crystal	symmetry	functional	remark	result
TiSi2(001) (Fddd)/rhombohedral GaF3(0001) Schottky contact	-	ML-r2SCAN+rVV10 with HSE06 band edges	this method failed a lab check	electron barrier 1.4 eV
amorphous La42Ti36Hf22 oxide	-	ML-r2SCAN meta-GGA	a learned potential made the glass	static dielectric constant 23
amorphous Zr70H19N11 at 1.855 g/cm³	-	ML-r2SCAN+rVV10	a learned potential made the glass	Young's modulus 89 GPa
IrVSi	F-43m, no. 216	ML-r2SCAN meta-GGA	-	electronic permittivity 25
BiMo16W15	F-43m, no. 216	ML-r2SCAN meta-GGA	-	predicted band gap 0.0 eV
non-crystalline 56.1TiO2–17Y2O3–26.9ZrO2 (mol%)	-	ML-r2SCAN+rVV10	a learned potential made the glass	Young's modulus 126 GPa
Hf3La4C3N12	R-3m, no. 166	ML-r2SCAN+rVV10	-	hole mass 1.3 m_e
Pd6MoCu4Ga	P4mm, no. 99	ML-r2SCAN meta-GGA	-	bulk modulus 184 GPa